Surrogate-model predictions

h-BN (space group P63/mmc), V_N-Ni_i pair by estimated HSE06 -> charge-neutral pair binding energy 2.89 eV
cubic diamond (C), interstitial H and Bi substituting for C on neighbouring sites by ML-HSE06 -> binding energy (positive if they attract) (Bi_C(+1) + H_i(0) → Bi_C–H_i(+1)) 0.17 eV
α-quartz SiO2, one Li atom in place of a host Si atom directly beside a single Sn atom replacing Si by ML-HSE06 -> association energy for Li_Si(-1) + Sn_Si(0) → Li_Si–Sn_Si(-1) 1.25 eV
4H-SiC (space group P63mc), one Bi atom in place of a host C atom as a nearest neighbour of Bi occupying one Si site by estimated HSE06 -> binding energy for Bi_C(+1) + Bi_Si(-1) → Bi_C–Bi_Si(0) 0.85 eV
wurtzite ZnO, single Se atom replacing O as a nearest neighbour of the Mg-on-Zn substitution by ML-predicted HSE06 (remark: shallow levels aren't counted) -> transition level for +1/0 relative to the VBM 0.29 eV
AlN (space group P63mc), mobile interstitial Sc carrying total charge +3, wurtzite by ML-predicted HSE06 -> diffusion barrier 1.75 eV
MgO (space group Fm-3m), C_Mg-Ga_Mg pair by ML-HSE06 -> binding energy of the -1 complex 2.08 eV
monoclinic HfO2, La-on-Hf substitution and As at a site normally held by O on neighbouring sites by estimated HSE06 -> binding energy (positive if they attract) (As_O(+7) + La_Hf(-1) → As_O–La_Hf(+6)) 1.85 eV
InGaZnO4 (space group P2/m), nearest-neighbor pair of substitutional magnesium on the zinc sublattice and calcium on the gallium site, an ordered alloy by ML-estimated HSE06 -> binding energy (positive if they attract) (between neutral defects) 0 eV
theta-Al2O3, vacancy of Al next to interstitial Cr by ML-predicted HSE06 (remark: shallow levels aren't counted) -> 0/-1 level, VBM-referenced 2.5 eV
GaAs (space group F-43m), Ta_Ga + V_Ga complex, q = -1, zinc-blende by ML-r2SCAN -> migration barrier 2.02 eV
rutile GeO2 (space group P42/mnm), In on Ge's site next to interstitial Cu by estimated HSE06 (remark: shallow levels aren't counted) -> transition level above valence band (+2/+1) 0.36 eV